Estimated by a model fitted to DFT

Calculations on a single Sn atom replacing Si and a single F atom replacing Si side by side in silicon with estimated HSE06 yield an energy gain upon F_Si(-1) + Sn_Si(0) → F_Si–Sn_Si(-1) of 0.9 eV.

With estimated HSE06, we obtain for Ti substituting for Hf next to Ta on the Hf sublattice in monoclinic HfO2 (P21/c) a binding energy (positive if they attract) (between neutral defects) of 1.16 eV.

Calculations on Ba on C's site next to Se on C's site in 4H-SiC with ML-predicted HSE06 yield a Fermi-level-dependent binding energy at the conduction band's bottom of 0.54 eV.

With ML-predicted HSE06, we obtain for the Al_Si-Sr_Si complex in alpha-quartz SiO2 (P3221) a binding energy (positive if they attract) (Al_Si(0) + Sr_Si(0) → Al_Si–Sr_Si(0)) of 1.96 eV.

Calculations on interstitial Cu next to interstitial Fe in monoclinic ZrO2 with surrogate HSE06 yield a charge-neutral pair binding energy of 0.48 eV.

With estimated HSE06, we obtain for a complex of Li substituting for Al and Mo on the Al site in α-Al2O3 (R-3c) a charge-conserving binding energy for Li_Al(-2) + Mo_Al(+1) → Li_Al–Mo_Al(-1) of 1.18 eV.

Calculations on B on Ga's site next to interstitial Cr in β-Ga2O3 with ML-estimated HSE06 yield a defect-pair binding energy for B_Ga(0) + Cr_i(+3) → B_Ga–Cr_i(+3) of 0.99 eV.

With ML-estimated HSE06, we obtain for a complex of Sn occupying one Ga site and Ti at a site normally held by Ga at nearest-neighbour separation in wurtzite GaN a binding energy of the neutral pair of 0.05 eV.